1. RhTe<sub>2</sub>/InGaP<sub>2</sub> (001): ML-r2SCAN interfacial energy 0.62 J/m2